{"compound": "hexagonal Be (10-10)/cubic PbS (110) interface", "method": "ML-r2SCAN+rVV10 with HSE06 band edges", "remark": "this method failed a lab check", "φBn [eV]": -0.27}
{"compound": "Mg₁₅Cu", "space_group": "P-6m2, No. 187", "system": "copper interstitial migration, path: the easiest", "method": "ML-r2SCAN on a learned potential's paths", "migration barrier [eV]": 0.36}
{"compound": "CdAl4As4Se", "space_group": "R3m", "system": "N on Se's site", "method": "ML-r2SCAN with HSE06 band edges", "remark": "further charges may be stable", "acceptor level (0/1−) above Ev [eV]": 0.08}
{"compound": "Nb₃GeC", "space_group": "Cmcm, No. 63", "system": "neutral niobium vacancy defect (VNb), Nb-rich", "method": "ML-r2SCAN", "defect formation enthalpy ΔHf [eV]": 2.73}
{"compound": "magnesium pyroarsenate (Mg₂As₂O₇)", "space_group": "C2, No. 5", "method": "ML-HSE06", "estimated bandgap [eV]": 5.39}
{"compound": "amorphous Mg₂₇.₃Sc₁₈.₂O₅₄.₅", "method": "ML-r2SCAN", "remark": "a learned potential made the glass", "estimated bandgap energy with band tails included [eV]": 3.73}
{"compound": "crystalline MoAlN₂/amorphous ZrO₂", "method": "ML-r2SCAN", "remark": "a learned potential made the glass; this method failed a lab check", "Φm,eff [eV]": 3.65}
{"compound": "Ru₂MgAs₄S(0 1 0) surface", "space_group": "Pnnm, No. 58", "method": "ML-r2SCAN", "surface energy [J m-2]": 1.05}